Surrogate-model predictions

We ran estimated r2SCAN+rVV10 on Ca(001) on KCl(110) (rock salt structure) (remark: this method failed a lab check: a work of adhesion's change between two substrates) and found that its interfacial work of separation is 0.48 J m-2.

When Sc(0001) on LiTaO3(11−20) (lithium niobate structure) is calculated with estimated r2SCAN+rVV10 (remark: this method failed a lab check: a work of adhesion's change between two substrates), the interfacial work of separation is 2.61 J m-2.

When fcc Au(111) on a cubic Xe(100) substrate is calculated with estimated r2SCAN+rVV10 (remark: this method failed a lab check: work of separation), the interfacial work of separation is 0.27 J m-2.

When F-43m ZnSe(110) on P4/nmm LaOCl(001) is calculated with estimated r2SCAN+rVV10, the interfacial work of separation is 0.21 J m-2.

We ran estimated r2SCAN+rVV10 on rhombohedral Ti8C5(0001) on a tetragonal ZrO2(101) substrate (remark: this method failed a lab check: work of separation) and found that its interfacial work of separation is 3.09 J m-2.

We ran estimated r2SCAN+rVV10 on Zr(0001) on Ti2N(110) (anti-rutile structure) (remark: this method has passed no lab check, and failed one on pairs that react) and found that its interfacial work of separation is 3.52 J m-2.

When tetragonal Hf2Si(001) on a tetragonal Co2B(101) substrate is calculated with estimated r2SCAN+rVV10, the interfacial work of separation is 4.9 J m-2.

We ran estimated r2SCAN+rVV10 on Fm-3m ScS(100) on Pnma Cr3C2(001) and found that its interfacial work of separation is 2.17 J m-2.